At the ML-r2SCAN level, K2LiAgSe2 (Ibam) shows a predicted Eg of 1.85 eV.

At the ML-r2SCAN level, a VRh3/β-Ga2O3(001) stack shows an interfacial energy γ of 1.80 J m⁻².

According to ML-HSE06 with spin–orbit coupling, the GaP–InxGa1−xAs (x = 0.0625) heterointerface, (001) orientation, at the in-plane lattice constant of InP (remark: this method failed a lab check) has a conduction band offset of In0.0625Ga0.9375As with respect to GaP of -0.19 eV.

At the ML-r2SCAN level, a neutral Pd vacancy in Fe4Pd3Pt (P4/mmm) (Pd-rich) shows a defect formation energy of 1.78 eV.

At the ML-r2SCAN+rVV10 level, Y4BeI5 (C2/m) shows an ωp of 1.69 eV.

According to ML-r2SCAN+rVV10, P63/mcm Y5Ge3(0001) on P212121 KAs(001) (remark: this method failed a lab check) has a work of separation (WoS) of 1.15 J m⁻².

According to ML-r2SCAN+rVV10 with HSE06 band edges, Cd(0001) on La2SiO5(100) (X1 oxyorthosilicate structure) has an n-SBH of 2.55 eV.

According to ML-r2SCAN+rVV10 with HSE06 band edges, α-MoB(001)/cubic MgAl2O4(110) (remark: this method failed a lab check) has an n-SBH of 3.38 eV.

According to ML-HSE06, Sc4ZrO2N4 (C2/m) has an electronic dielectric constant of 6.62.

At the ML-RPBE level, the (012) surface plane of V3Rh4Zn (Pmma) shows a H adsorption energy (RPBE) of -0.64 eV.

According to ML-r2SCAN with hybrid band edges, the a-Sn0.8Ti0.2O1.22N0.52/4H-SiC heterojunction (remark: a learned potential made the glass; this method failed a lab check) has a conduction-band offset ΔEc (Sn0.8Ti0.2O1.22N0.52 relative to 4H-SiC) of -1.28 eV.

At the ML-r2SCAN level, non-crystalline Ir17Pt21W62 (remark: a learned potential made the glass) shows a density ρ of 16.65 g/cm3.

According to ML-r2SCAN+rVV10, Ti8C3N4 (P4332) has a predicted Eg of 0.00 eV.

At the ML model of a dielectric-dependent hybrid with spin–orbit coupling level, SrZr0.5Sn0.5O3/Ba0.5Ca0.5TiO3 on NaSbO3(001) (remark: this method failed a lab check) shows a valence band offset of SrZr0.5Sn0.5O3 with respect to Ba0.5Ca0.5TiO3 of -0.83 eV.

At the ML-HSE06 with spin-orbit coupling where it matters, over all directions level, AuIrS2 (P2/c) shows an average electron effective mass of 0.36 m₀.

According to ML-HSE06, on the structure from r2SCAN, HgCo3Te4 (P-43m) has an optical dielectric constant ε∞ calculated with HSE06 of 9.8.

At the ML-r2SCAN on a learned potential's paths level, zinc diffusing interstitially in Ni6Zn2C (Fm-3m) (path: the easiest) shows a migration barrier of 0.74 eV.

According to an ML model of a learned potential, Si0.48Mg0.44Ti0.08OxNy glass (N/(N+O) = 0.15) has a density ρ of 2.76 g/cm3.

According to ML-r2SCAN with HSE06's shift, amorphous Hf54Mg46 oxide (remark: a learned potential made the glass; this method failed a lab check) has a predicted Tauc gap of 5.57 eV.

According to ML-DD-RSH-CAM, V_O in Ca2SnO4 (P4122) (remark: further charges may be stable) has a (+1/0) donor level above the valence band of 4.26 eV.

At the ML-r2SCAN level, Nb3Ru on amorphous SiO2 (remark: a learned potential made the glass) shows an unrelaxed work of separation of 2.06 J m⁻².

According to ML-HSE06, ordered Sr1.5Ca0.5ScAsO6 (Pn-3m) has a predicted Eg of 5.10 eV.

According to ML-r2SCAN, the (001) surface plane of Sc4ZnAl11 (P4mm) has a surface energy of 1.41 J m⁻².

According to ML-r2SCAN+U, the (100) surface plane of SbMoAsO6 (P42nm) (from the bulk band edges) has an ionisation energy of 6.66 eV.

At the ML-r2SCAN+rVV10 with HSE06 band edges level, a tetragonal HgCdTe2(100) [zincblende (110)]/orthorhombic SrSnO3(010) heterostructure shows a valence band offset of HgCdTe2 with respect to SrSnO3 of 2.56 eV.

At the ML-r2SCAN, from the Fermi surface level, Fe3TaN4 (Pm-3m) shows an average plasma frequency ωp of 4.19 eV.

According to ML-r2SCAN, CsGaH3 (P-3m1) has an electronic dielectric constant of 3.19.

At the ML-r2SCAN+rVV10 with HSE06 band edges level, Hg_Cd in ordered Hg0.5Cd0.5Se0.5Te0.5 (R3m) (in the growth that favours it most) (remark: further charges may be stable) shows an E_form (EF at midgap) of 0.04 eV.

At the ML-HSE06 level, ordered MgSn0.5Ge0.5P2 (I-4) shows an electronic dielectric constant of 7.94.

At the ML model of a dielectric-dependent hybrid with spin–orbit coupling level, the AgTaxNb1−xO3 (x = 0.5)–KTaxNb1−xO3 (x = 0.75) heterointerface, (001) orientation, at the in-plane lattice constant of K0.5Ag0.5NbO3 (remark: this method failed a lab check) shows a conduction band offset of KTa0.75Nb0.25O3 with respect to AgTa0.5Nb0.5O3 of 0.06 eV.

According to an ML model of a dielectric-dependent hybrid with spin–orbit coupling, the SrHfxGe1−xO3 (x = 0.25)–KTaxSb1−xO3 (x = 0.25) heterointerface, (001) orientation, at the in-plane lattice constant of SrTiO3 (remark: this method failed a lab check) has a valence band offset of SrHf0.25Ge0.75O3 with respect to KTa0.25Sb0.75O3 of 0.66 eV.

At the ML-r2SCAN level, V_Sn[0] in Pd4In3Sn (Im-3m) (Sn-rich) shows a defect formation energy of 0.55 eV.